Approximate values from a learned model for possibly hypothetical materials (not calculations).

Formula, Space group, Case, Method, Remark, Result
YMnAsO, P4/nmm, point defect V(O), ML-DD-RSH-CAM, further charges may be stable, charge-state transition level (0/1+) referenced to the VBM 1.10 eV
iron aluminum carbide FeAl3C3, P63/mmc, (0001) surface, ML-r²SCAN, -, surface energy per unit area 1.62 J m-2
barium yttrium telluride BaY2Te4, Cmcm, -, ML-r2SCAN+rVV10, without LO-TO splitting, top zone-centre optical mode 190 1/cm
Ga4V2O11, R32, Cr on Ga's site, "an ML model of the study of a defect (r2SCAN, against HSE06's band edges)", further charges may be stable, ΔE_f of the defect at midgap under optimal growth conditions for its formation 0.15 eV
amorphous 42.4La2O3–40TiO2–17.6Nb2O5 (mol%), -, -, ML-r2SCAN+rVV10, a learned potential made the glass, energy of formation from the elements -3.51 eV per atom
amorphous Ge16As24Se60, -, -, ML-r2SCAN+rVV10, a learned potential made the glass, energy of formation from the elements -0.10 eV per atom
yttrium scandium gallium germanide Y7ScGa24Ge2, P-4, -, ML-PBEsol, -, predicted band gap 0.00 eV
NaSH·H2O, C2/m, -, ML-r2SCAN+rVV10, -, electron effective mass m* 0.46 m0